Neural-network predictions for known or invented materials.

Calculations on YMg2Pt2 in I4/mmm with ML-DFT-r2SCAN yield an atomisation energy per atom of 4.73 eV/atom.
Calculations on Y4Th6In5AsS18 in P-6m2 with ML-DFT-r2SCAN yield an atomisation energy per atom of 5.35 eV/atom.